- Ni2Cu5Sn [Pbam]: ML-r²SCAN DOS(EF) 0.396 per eV per atom